These calculated values have been blurred a little, so none is exact

Crystal, Case, Functional, Acceptor level (0/-) above E_v [eV]
monoclinic HfO2, Zr_Hf–V_O pair, approximate HSE, 4.83